Estimates, from a fitted model

ML-estimated Young's modulus [GPa]:
As1 Ca1 Na1 = 64
Ni₄Sb₇.₇Sn₄.₃ (#204) = 105
C5 Ca1 Hf1 Ta1 Ti1 Zr1 (#225) = 347
B3 Ge1 = 281
Y5Mg5Mn0.2Al11.8Fe4Si6 = 157
Cu1 Mg1 O2 = 217
Al1 B1 Ta1 = 341
C1 Ge1 = 368